- Ge₀.₁₈₇₅Si₀.₈₁₂₅–Ge₀.₉₆₈₇₅Si₀.₀₃₁₂₅ heterointerface, (110) orientation, at the in-plane lattice constant of Sn: ML-HSE06+SOC (remark: this method failed a lab check) valence band offset E_v(Si₀.₈₁₂₅Ge₀.₁₈₇₅) − E_v(Si₀.₀₃₁₂₅Ge₀.₉₆₈₇₅) -0.36 eV
- CsTlI₄ (Pnna): ML-DD-r2SCANH with spin-orbit coupling predicted band-gap energy 2.77 eV
- AlSb₀.₅₆₂₅As₀.₄₃₇₅–Ga₀.₃₁₂₅Al₀.₆₈₇₅As heterointerface, (001) orientation, at the in-plane lattice constant of GaAs: ML-HSE06+SOC (remark: this method failed a lab check) valence band offset E_v(AlAs₀.₄₃₇₅Sb₀.₅₆₂₅) − E_v(Al₀.₆₈₇₅Ga₀.₃₁₂₅As) 0.71 eV
- Ni(111) on YPO4(100) (zircon structure): ML-r2SCAN+rVV10 with HSE06 band edges electron injection barrier 3.74 eV
- BaCu₂O₄ (I4₁/a), at a temperature of 300 K: ML-r2SCAN phonon thermal conductivity of the isotopically pure crystal 8.5 W/(m K)
- PtBi2 on ZnO(0001): ML-r2SCAN with HSE06 band edges (remark: this method failed a lab check) electron injection barrier -0.46 eV
- ordered Ta₀.₅Nb₀.₅Se₃ (Pm): ML-r2SCAN predicted band-gap energy 0.00 eV
- Sc₃Rh₂Ge₃ (Cmcm), (100)-oriented surface: ML-RPBE DFT-RPBE CO adsorption energy -1.76 eV
- TbHg(100)/lithium cobalt oxide (10-14) interface: ML-r2SCAN+rVV10 with HSE06 band edges (remark: this method failed a lab check; 4f levels left out) electron injection barrier 1.37 eV
- ScNbAl₁₈Zn₃FeCu₁₂ (Amm2): ML-HSE06 predicted band-gap energy 0.00 eV
- potassium niobate–YIn₀.₇₅Sc₀.₂₅O₃ heterointerface, (001) orientation, at the in-plane lattice constant of SrHfO₃: an ML model of a dielectric-dependent hybrid+SOC (remark: this method failed a lab check) conduction band offset E_c(YSc₀.₂₅In₀.₇₅O₃) − E_c(KNbO₃) 2.25 eV
- SbO(PO₄) (Fm-3m): ML-r2SCAN+rVV10 bulk modulus K 153 GPa
- crystalline MoTiN₂/amorphous hafnium oxide gate stack, interfacial oxygen 2 nm⁻²: ML-r2SCAN (remark: a learned potential made the glass; this method failed a lab check) effective work function 4.58 eV
- SrY₃Sc₃TiS₁₂ (P1): ML-rev-vdW-DF2 predicted band-gap energy 1.04 eV
- Al₀.₇₅Ga₀.₂₅As₀.₃₁₂₅P₀.₅₆₂₅Sb₀.₁₂₅–Sn₀.₁₂₅Ge₀.₈₇₅ heterointerface, (110) orientation, at the in-plane lattice constant of Ge: ML-HSE06+SOC (remark: this method failed a lab check) conduction band offset E_c(Ge₀.₈₇₅Sn₀.₁₂₅) − E_c(Al₀.₇₅Ga₀.₂₅As₀.₃₁₂₅P₀.₅₆₂₅Sb₀.₁₂₅) -0.17 eV
- orthorhombic silver indium sulfide, Sn_{In}: an ML model of the study of a defect (r2SCAN, against HSE06's band edges, with one trapped carrier's self-interaction removed) (remark: further charges may be stable) defect formation enthalpy at mid-gap E_F under the growth conditions most favourable to the defect 0.12 eV
- Al5P4B4N5 (P3m1): ML-DD-r2SCANH predicted band-gap energy 1.58 eV
- NiTa₄O₁₁ (P-1): ML-r2SCAN+U bulk modulus K 174 GPa
- Rb₂Ti₃Tl₄Ag₄Se₁₁ (P2₁/c): ML-HSE06+D3 formation energy from the elements -0.82 eV per atom
- La₂TeO₅ (P2₁/c): ML-r2SCAN average electron effective mass 1.84 m0
- Be₃ScN₃ (Ccc2), V_{Sc}: ML-r2SCAN with HSE06 band edges (remark: further charges may be stable) acceptor ionization energy (0/−) 0.68 eV
- RbLuSe₂(10-14) covered by InGaAs₂(100) [zincblende (110)]: ML-r2SCAN+rVV10 with HSE06 band edges valence band offset E_v(InGaAs₂) − E_v(RbLuSe₂) 0.79 eV
- indium nitride (10-10) deposited on rhombohedral gallium oxide (10-11): ML-r2SCAN+rVV10 (remark: this method failed a lab check) work of interfacial separation 1.74 J m-2
- Hf6Ti10VIn9Ir24 (Cmce): ML-r2SCAN formation energy from the elements -0.80 eV per atom
- monazite-type lanthanum phosphate (001)/CuAu(101) interface: ML-r2SCAN+rVV10 (remark: this method failed a lab check) work of separation (WoS) 0.66 J m-2
- In₆MoO₁₂ (R-3), (10-11)-oriented surface, from the bulk band edges: ML-HSE06 ionisation energy 8.12 eV
- FeCo (Pm-3m), (Co_Fe + Fe_Co) defect complex, charge: 0: ML-r2SCAN+rVV10 site-exchange energy for two neighboring atoms 0.65 eV
- BaMg₆MoPd₂S₆O₈ (P-1): ML-r2SCAN (remark: without LO-TO splitting) top zone-centre optical mode 802 cm⁻¹
- melt-quenched amorphous Ga₈Se₅₄Te₃₈: ML-r2SCAN+rVV10 (remark: a learned potential made the glass) formation energy E_f -0.03 eV per atom
- palladium diantimonide/AlGaSb₂(001) Schottky junction: ML-r2SCAN energy per unit interface area 0.72 J m-2
- melt-quenched amorphous Ge₅₈Sb₄₂: ML-r2SCAN+rVV10 (remark: a learned potential made the glass) density 5.73 g/cm³
- Rb3AuIn8 (I-4m2): ML-r2SCAN+rVV10 plasma frequency ω_p 2.53 eV